Calculated results with some random noise added

crystal  symmetry  case  method  remark  result
polar orthorhombic hafnium oxide  -  interstitial vanadium diffusion, charge state +2, unpaired electrons: 3  approximate r2SCAN  r2SCAN's barrier changed by +0.32 eV from the smaller supercell to the larger, so it may not be converged in the cell's size  migration barrier (along [0 0 1]) 3.21 eV
cubic boron nitride  F-43m  hydrogen–vacancy defect pair (H_i–V_N)  approximate HSE06  the atom fills the vacancy; v_N–H_i can rearrange into a lower defect; v_N can rearrange into a lower defect  binding energy (positive if they attract) (Fermi level at mid-gap) 3.38 eV